{"formula": "monoclinic Ag2PtMoTe6", "sg": "P21/c", "xc": "ML-r2SCAN", "phonon-limited resistivity at 300 K [μΩ cm]": 145}
{"formula": "Ho6TiCr2Si7", "sg": "Pm", "xc": "ML-r2SCAN", "phonon-limited resistivity at 300 K [μΩ cm]": 117}